ML-r2SCAN predicts that K2NaIn3W6O24 in P212121 has a bulk modulus under hydrostatic loading of 41 GPa. ML-r2SCAN gives Ti2Ga3Al4 in C2/m a bulk modulus under hydrostatic loading of 106 GPa. ML-r2SCAN gives ScTi2In3 in P4/mmm a bulk modulus under hydrostatic loading of 88 GPa. ML-r2SCAN predicts that BaFe$_{4}$As$_{12}$ skutterudite has a bulk modulus under hydrostatic loading of 104 GPa. ML-r2SCAN predicts that the Fe-Au-Al compound Fe$_{6}$AuAl$_{2}$ in P$\bar{6}$2m has a bulk modulus under hydrostatic loading of 147 GPa. ML-r2SCAN gives the Mn-Rh-Zn compound MnRh$_{2}$Zn$_{5}$ in I4/mmm a bulk modulus under hydrostatic loading of 144 GPa. ML-r2SCAN predicts that the Tm-Ru-Ti compound Tm$_{3}$Ru$_{2}$Ti$_{3}$ in Cmcm has a bulk modulus under hydrostatic loading of 96 GPa. ML-r2SCAN+rVV10 gives strontium niobium telluride (Sr$_{2}$NbTe$_{4}$) in I4/mmm a bulk modulus under hydrostatic loading of 44 GPa.